Machine-learning estimates (not calculations).

| Formula | Symmetry | System | Functional | Work function φ [eV] |
|---|---|---|---|---|
| (1 0 0)-oriented orthorhombic Ba4NiO surface | Cmcm, orthorhombic | - | ML-r2SCAN | 2.25 |
| (3 2 1)-oriented cubic LaGa surface | Pm-3m, cubic | - | ML-r2SCAN | 3.02 |
| (4 1 0)-oriented orthorhombic BaZnSb2 surface | Pnma, orthorhombic | - | ML-r2SCAN | 3.71 |
| (0 0 1)-oriented monoclinic Si7Ta6N15 surface | C2/m, monoclinic | - | ML-r2SCAN | 4.92 |
| Zr2IrSi | P21/m | (11-2) surface | ML-r2SCAN+rVV10 | 4.22 |
| (1 3 0)-oriented orthorhombic Y12PN surface | Cmcm, orthorhombic | - | ML-r2SCAN | 3.12 |
| HfGe2Te8 | P-43m | (100) surface | ML-vdW-DF3-opt2 | 4.90 |
| (1 0 1)-oriented tetragonal Hf2FeBi surface | P4/nmm, tetragonal | - | ML-r2SCAN | 4.04 |